Estimates, from a fitted model

For each compound: ML-estimated band gap [eV]; ML-estimated enthalpy of formation from the elements [eV/atom]; ML-estimated volume per atom [Å³]; ML-estimated melting point [K]; ML-estimated bulk modulus [gigapascals]
Zn0.986Te0.755Sb0.2435Fe0.0155, 1.6 -0.46 28 1300 51
RhBr3, 1.5 -0.59 26 730 23.5
Na2 Se6 Sn2 Zn1, 2.1 -0.74 28 850 21.4
Ca3 F1 In1 S4, 3.2 -2.21 21 1600 58
Zn₀.₄Cu₀.₆OP₀.₀₄, 2.1 -1.25 11.3 1500 124
Cu₂GeO₁.₆S₂Se₀.₄Zn, 2.1 -0.87 16.6 1200 83
Br2 Ce3 P1 S5 (No. 9), 2.4 -1.91 25 1400 46.4
Mg3Ga2Si3O12, 6.7 -2.97 9.7 1900 163
Hg1 Nd2 S4 (No. 227), 1.9 -1.74 26 1600 70
Cu₂CdGeTe₃.₅Se₀.₅, 0.8 -0.26 27 930 53
ZnGa0.1Sc0.9O2, 3.8 -2.79 12.1 1900 147
Bi1 I9 K2 Pt1, 1.3 -0.71 41 660 13.2
CsSbP2S6, 2.9 -0.60 26 810 17.3
Cs₁.₉Rb₀.₁InAgBr₆, 2.4 -1.40 34 800 24.9
Na1 Nd1 Se2, 2.8 -1.90 27 1600 38.6
O4 S4 Ti1 Y4, 1.0 -3.03 17.4 1900 96
germanium(II) chloride, 4.1 -0.91 26 420 19.2
ZnAl₀.₀₃Ga₀.₉₇InS₄, 3.2 -0.91 22 1400 47.8
BaLi₂Si₀.₀₁Sn₀.₉₉Se₄, 2.2 -1.31 27 1200 31.8
Ag2 O2 Zn1 (No. 164), 1.7 -0.76 13.7 1100 106
Nb3 O12 Rb1 W2, 1.9 -2.57 13.8 1700 129
KNb3(SO6)2, 3.4 -2.26 14.5 1100 46.8
Hg1 S2 Sr1, 2.2 -1.32 26 1200 41.1
Ru₀.₉₂Co₀.₀₈S₁.₉₂ (No. 205), 1.2 -0.68 14.7 1800 185